Machine-learning estimates, not calculations

4H-SiC (P63mc), single N atom replacing Si and one F atom in place of a host C atom side by side
functional: ML-HSE06
energy lowering upon pairing, F_C(0) + N_Si(-1) → F_C–N_Si(-1): 3.17 eV

monoclinic HfO2 (P21/c), Li on Hf's site next to Ti on Hf's site
functional: ML-estimated HSE06
binding energy of the pair in charge state -1: 0.42 eV

β-Si3N4, Ca_Si-Ti_Si complex
functional: ML-estimated HSE06
binding energy (attraction positive) for Ca_Si(0) + Ti_Si(0) → Ca_Si–Ti_Si(0): 0.59 eV

wurtzite GaN (P63mc), single B atom replacing Ga as a nearest neighbour of the Mn_i defect
functional: ML-predicted HSE06
neutral binding energy: 1.07 eV

wurtzite AlN (P63mc), In_Al-O_i pair
functional: ML-predicted HSE06
binding energy (attraction positive) for In_Al(0) + O_i(0) → In_Al–O_i(0): -0.04 eV

monoclinic ZrO2 (P21/c), nearest-neighbor pair of In on the Zr site and Ge at a Zr site
functional: surrogate HSE06
complex binding energy for total charge -1: 0.2 eV

silicon, Ag on the Si sublattice adjacent to the Mn interstitial
functional: surrogate HSE06
binding energy (positive if they attract) (between neutral defects): 2.03 eV

α-Al2O3, Ba on Al's site next to Ga on Al's site
functional: surrogate HSE06
binding energy for Ba_Al(-1) + Ga_Al(0) → Ba_Al–Ga_Al(-1): 0.12 eV

B1 MgO, Ca_Mg-N_O pair
functional: ML-HSE06
binding energy (positive if they attract) (Fermi level at the conduction band's bottom): -0.04 eV

zinc-blende SiGe (F-43m), nearest-neighbour configuration of Mg on the Si sublattice and an empty Ge lattice site, an ordered alloy
functional: surrogate HSE06
binding energy when E_F lies at the valence band's top: 1.91 eV

anatase TiO2 (I41/amd), nearest-neighbor pair of interstitial carbon and lanthanum in place of one titanium atom
functional: surrogate HSE06
binding energy (positive if they attract) (La_Ti(-1) + C_i(+1) → La_Ti–C_i(0)): 0.37 eV

alpha-quartz SiO2, one Sn atom in place of a host Si atom in the first coordination shell of interstitial K
functional: estimated HSE06
pair binding energy at total charge +1: 0.22 eV